# Surrogate-model predictions for known or invented materials (not simulated directly)

formula	symmetry	case	method	remark	result
monolayer WS2–Al0.6B0.4O1.5 interface	-	-	ML-r2SCAN with hybrid band edges	a learned potential made the glass; this method failed a lab check	conduction band discontinuity (insulator minus the semiconductor) 2.27 eV
CaF2 (111) covered by TiAl (101)	-	-	ML-r2SCAN+rVV10 with HSE06 band edges	-	barrier height Φ_Bn 2.81 eV
CaS2	P21/c, #14	-	ML-r²SCAN	-	bulk modulus K 52 GPa
junction between Si0.75Ge0.25 and In0.5Al0.25Ga0.25P, (001) orientation, at the in-plane lattice constant of Ge	-	-	ML-HSE06+SOC	this method failed a lab check	electron barrier from the first layer into the second layer 0.68 eV
Gd7ScGe6O24	P-1	-	ML-HSE06	-	estimated E_gap 5.56 eV
Sc3LaNa4Te8	Cm, #8	Ba_Na	ML-r2SCAN+rVV10 with HSE06 band edges	further charges may be stable	(0/1+) charge transition level above the VBM 1.37 eV
Y3Nb on top of SiO2	-	-	ML-r²SCAN	a learned potential made the glass; this method failed a lab check	effective workfunction Φ_eff 3.20 eV
BZn2O6H3	P21/m, #11	-	ML-r2SCAN+rVV10	-	bulk modulus K 76 GPa
In2GeSe5	Cmc21, #36	-	ML-r²SCAN	-	m_e* 0.205 m_0
Cs2HgPdF6	I4/mmm	-	ML-r²SCAN	-	static ε_r 8.4
InKS2	R-3m, #166	-	ML-r2SCAN+rVV10	without LO-TO splitting	highest Γ-point phonon frequency 288 cm-1
Cs2Cu3GaS4	Ibam	neutral Ga vacancy, Ga-rich	ML-r²SCAN	-	formation energy 3.20 eV
junction between In0.5Ga0.5As and In0.5Al0.5As0.0625P0.9375, (001) orientation, at the in-plane lattice constant of InP	-	-	ML-HSE06+SOC	this method failed a lab check	hole barrier from the first layer into the second layer 0.51 eV
SnCdMg6Sb4N2	P-1, #2	-	ML-r2SCAN+rVV10	without LO-TO splitting	highest Γ-point phonon frequency 552 cm-1
Ti2LaBa3O9 (01-11) surface	P-3m1, #164	-	ML-RPBE	-	RPBE-calculated hydrogen adsorption energy ΔE_H* -2.01 eV
LiGeAlS4	P2/c	-	ML-HSE06	-	electronic part of the relative permittivity (ε_el) 4.78